# Surrogate-model predictions for known or invented materials (not calculations)

Calculations on C20H14ClN (space group P-1) with ML-r2SCAN+rVV10 yield an electron effective mass of 6.2 m_0.
With ML-r2SCAN+U, we obtain for orthorhombic PtMg2VF8 (space group Cmmm) an electron effective mass of 7.0 m_0.
Calculations on tetragonal Al2Te2S (space group P41) with ML-r2SCAN+rVV10 yield an electron effective mass of 0.52 m_0.
Calculations on orthorhombic ordered NaI0.2Br0.8 (space group Immm) with ML-r2SCAN+rVV10 yield an electron effective mass of 0.33 m_0.